Every entry in this file is a machine-learned estimate of what the listed functional would return, not a calculated or measured result. Some random noise has been added.

In ML-predicted r2SCAN, the best-site segregation energy (interface minus semiconductor interior) associated with the C_i defect sitting between the TaN film and the Ge(111) surface (remark: an idealized interface) is -2.0 eV.
At the ML-predicted r2SCAN level, the dopant segregation energy for interstitial Sc in the interfacial region of Nb5Si3/SiGe(001) (remark: an idealized interface) is -2.70 eV.
With exchange and correlation described by ML-predicted r2SCAN, the segregation energy (negative when the best interface site is more stable than a site inside the semiconductor) for interstitial C at the interface of Rh2Sb (relaxed from COD 7222905) on Si(001) (remark: an idealized interface) is -2.02 eV.
Note that the ML-predicted r2SCAN interface segregation energy for the Pt interstitial at the amorphous SiO2/Si(001) interface (remark: an idealized interface; a learned potential made the glass) is -0.93 eV.
Within the ML-predicted r2SCAN approximation, the best-site segregation energy for Sb on the Si sublattice at the interface of SiGe(001) with an overlayer of amorphous Hf0.9Si0.1O1.45N0.36 (remark: an idealized interface; a learned potential made the glass) takes the value -0.55 eV.
As for the WGe2/Si(001) interface with the Sb_Si substitutional defect (remark: an idealized interface), the interface segregation energy (referenced to the dopant inside the semiconductor, negative if the best interface site attracts it) with ML-predicted r2SCAN comes out at -1.0 eV.
Note that the ML-predicted r2SCAN best-site segregation energy for the Co interstitial located at the SiGe(110)/NbGe2 (CrSi2 type) boundary (remark: an idealized interface) is -2.16 eV.
The ML-predicted r2SCAN result for the solute segregation energy (energy with the dopant at its preferred interface site less that with it in the semiconductor) of substitutional Mg at the interface that Si(110) forms with NiGe (remark: an idealized interface) is about -2.9 eV.
The predicted interfacial dopant segregation energy for the S_i defect at an interface site in the amorphous Lu0.8Nb0.2O1.7/Ge(001) stack (remark: an idealized interface; a learned potential made the glass), using ML-predicted r2SCAN, is -2.0 eV.
Question: For In occupying one Si site where TiAl meets Si(001) (remark: an idealized interface), what is the segregation energy (minimum dopant energy over interface sites minus its energy within the semiconductor) in ML-predicted r2SCAN? Answer: -1.33 eV.
According to ML-predicted r2SCAN, the segregation energy for the Zr interstitial in the interfacial region of NbB2/Si(110) (remark: an idealized interface) equals about -2.2 eV.
